Estimates, from a fitted model

Table. ML-estimated bulk modulus [GPa].
Zr0.75Rh2Sn2.25 is 142
BaCa0.4Fe1.6Se3 is 41.5
Ga1 La6 N13 Sn2 Ta4 is 144
Cr1 Ge2 is 118
Ca1 Cl3 H3 is 20.8
Fe4S5 is 46.2
Br2 O11 S6 is 10.7
Dy2 O7 Tc2 is 186
BiO3Rh is 164
Cs1 Nd1 Se2 (No. 160) is 36.4
Ca1 Cs1 O4 P1 is 54
Tb3 Te4 is 56
La3 P1 Se4 is 64
Ba0.5La0.5FeO2.833 is 140
Al0.05In0.95N is 133
PbBiO2Cl0.7I0.3 is 49.2
Ir2 S5 is 136
Pr1 Pt5 Si1 is 185
Br2 Te1 is 13.2
O3 Sc1 Tl1 is 168
Ge4Pd is 103
Ce0.91Bi0.09Co1.83As2 is 95
Al7 Fe2 Pr1 Rh1 is 112
Ca2NdGaTe8O21 is 47.5